Y3LaN4 in R-3m by ML-r²SCAN => average linear thermal expansivity at T = 300 K 9.7 ×10⁻⁶ K⁻¹
SrZn2O3 in P6322, no. 182 by ML-r²SCAN => compression modulus 111 GPa
CdInPS (11-20) in R3m, no. 160, from the bulk band edges by ML-HSE => valence band maximum below the vacuum level 5.90 eV
Zr5Si3/c-BN(001) metal-semiconductor junction by ML-r²SCAN => interfacial energy 3.40 J m⁻²